Q: What does ML-HSE06 + spin-orbit coupling give for the zinc selenide/Al0.125Ga0.875As interface, strained to GaAs (001) (remark: this method failed a lab check)?
A: The valence band offset Ev(first layer) − Ev(second layer) is -0.85 eV.

Q: What does ML-HSE06 + spin-orbit coupling give for the aluminum arsenide/Al0.6875Ga0.3125P interface, strained to GaAs0.875P0.125 (001) (remark: this method failed a lab check)?
A: The valence band offset Ev(first layer) − Ev(second layer) is 0.21 eV.

Q: What does ML-HSE06 + spin-orbit coupling give for In0.875Al0.125As0.3125P0.6875/In0.6875Al0.25Ga0.0625As on GaAs(001) (remark: this method failed a lab check)?
A: The valence band offset Ev(first layer) − Ev(second layer) is -0.28 eV.

Q: What does ML-HSE06 + spin-orbit coupling give for the Hg0.3125Zn0.6875Te/cadmium telluride interface, strained to CdTe (001) (remark: this method failed a lab check)?
A: The valence band offset Ev(first layer) − Ev(second layer) is 0.31 eV.

Task: estimate the ML-HSE06 + spin-orbit coupling result for the In0.875Ga0.125As/In0.9375Al0.0625As0.8125Sb0.1875 interface, strained to GaSb (001) (remark: this method failed a lab check).
Answer: valence band offset Ev(first layer) − Ev(second layer) -0.12 eV

Q: What does ML-HSE06 + spin-orbit coupling give for In0.25Ga0.75As/In0.25Al0.75P on GaSb(001) (remark: this method failed a lab check)?
A: The valence band offset Ev(first layer) − Ev(second layer) is 0.57 eV.

Task: estimate the ML-HSE06 + spin-orbit coupling result for the GaAs0.8125P0.1875/ZnS0.625Se0.375 interface, strained to Zn0.6875Cd0.3125S (001) (remark: this method failed a lab check).
Answer: valence band offset Ev(first layer) − Ev(second layer) 1.23 eV

Task: estimate the ML-HSE06 + spin-orbit coupling result for the indium arsenide/CdS0.3125Se0.6875 interface, strained to In0.875Al0.125As (110) (remark: this method failed a lab check).
Answer: valence band offset Ev(first layer) − Ev(second layer) 0.99 eV

Task: estimate the ML-HSE06 + spin-orbit coupling result for the In0.0625Al0.9375P/AlAs0.5P0.5 interface, strained to AlAs0.5P0.5 (110) (remark: this method failed a lab check).
Answer: valence band offset Ev(first layer) − Ev(second layer) -0.20 eV

Q: What does ML-HSE06 + spin-orbit coupling give for the Si0.46875Ge0.53125/Si0.5Ge0.5 interface, strained to Si (001) (remark: this method failed a lab check)?
A: The valence band offset Ev(first layer) − Ev(second layer) is 0.04 eV.

Q: What does ML-HSE06 + spin-orbit coupling give for the Al0.125Ga0.875N/In0.1875Al0.375Ga0.4375N interface, strained to Al0.75Ga0.25N (0001) (remark: this method failed a lab check)?
A: The valence band offset Ev(first layer) − Ev(second layer) is -0.08 eV.

Q: What does ML-HSE06 + spin-orbit coupling give for the Si0.03125Ge0.96875/AlAs0.8125P0.1875 interface, strained to GaAs (001) (remark: this method failed a lab check)?
A: The valence band offset Ev(first layer) − Ev(second layer) is 1.30 eV.

Q: What does ML-HSE06 + spin-orbit coupling give for the Zn0.875Cd0.125Se/Al0.375Ga0.625As0.75Sb0.25 interface, strained to GaAs (001) (remark: this method failed a lab check)?
A: The valence band offset Ev(first layer) − Ev(second layer) is -1.12 eV.

Q: What does ML-HSE06 + spin-orbit coupling give for HgS0.3125Te0.6875/Zn0.3125Mg0.6875Te on CdTe(001) (remark: this method failed a lab check)?
A: The valence band offset Ev(first layer) − Ev(second layer) is 0.69 eV.

Q: What does ML-HSE06 + spin-orbit coupling give for the In0.125Al0.5Ga0.375Sb/In0.1875Al0.8125As0.5625Sb0.4375 interface, strained to InP (001) (remark: this method failed a lab check)?
A: The valence band offset Ev(first layer) − Ev(second layer) is 0.69 eV.

Task: estimate the ML-HSE06 + spin-orbit coupling result for the gallium phosphide/cadmium sulfide interface, strained to GaAs (001) (remark: this method failed a lab check).
Answer: valence band offset Ev(first layer) − Ev(second layer) 1.01 eV

Q: What does ML-HSE06 + spin-orbit coupling give for the ZnS0.125Se0.875/GaAs0.1875P0.8125 interface, strained to GaP (001) (remark: this method failed a lab check)?
A: The valence band offset Ev(first layer) − Ev(second layer) is -0.45 eV.

Q: What does ML-HSE06 + spin-orbit coupling give for the CdS0.9375Te0.0625/Zn0.25Mg0.75Se interface, strained to GaAs (001) (remark: this method failed a lab check)?
A: The valence band offset Ev(first layer) − Ev(second layer) is 0.33 eV.

Q: What does ML-HSE06 + spin-orbit coupling give for In0.875Ga0.125As/AlAs on GaAs(001) (remark: this method failed a lab check)?
A: The valence band offset Ev(first layer) − Ev(second layer) is 0.85 eV.

Q: What does ML-HSE06 + spin-orbit coupling give for GaAs0.4375Sb0.5625/Hg0.0625Mg0.9375S on GaAs(001) (remark: this method failed a lab check)?
A: The valence band offset Ev(first layer) − Ev(second layer) is 2.54 eV.

Task: estimate the ML-HSE06 + spin-orbit coupling result for GaAs0.0625Sb0.9375/In0.625Al0.375As0.625Sb0.375 on InP(110) (remark: this method failed a lab check).
Answer: valence band offset Ev(first layer) − Ev(second layer) 0.46 eV

Q: What does ML-HSE06 + spin-orbit coupling give for the In0.375Al0.625Sb/Cd0.6875Mg0.3125Se0.125Te0.875 interface, strained to In0.9375Ga0.0625P (001) (remark: this method failed a lab check)?
A: The valence band offset Ev(first layer) − Ev(second layer) is 0.82 eV.

Q: What does ML-HSE06 + spin-orbit coupling give for the MgS0.3125Te0.6875/Al0.5Ga0.5As interface, strained to InP (001) (remark: this method failed a lab check)?
A: The valence band offset Ev(first layer) − Ev(second layer) is -0.58 eV.

Task: estimate the ML-HSE06 + spin-orbit coupling result for the In0.4375Ga0.5625As0.875P0.125/In0.4375Ga0.5625P interface, strained to GaAs (110) (remark: this method failed a lab check).
Answer: valence band offset Ev(first layer) − Ev(second layer) 0.60 eV